Neural-network predictions (not simulated directly):

| crystal | symmetry | method | heat of formation [eV atom⁻¹] |
|---|---|---|---|
| GeTe₂O₈ | P1̄ | ML-HSE | -0.99 |
| Nb₅Mo₇ | C2/m | ML-r²SCAN | -0.10 |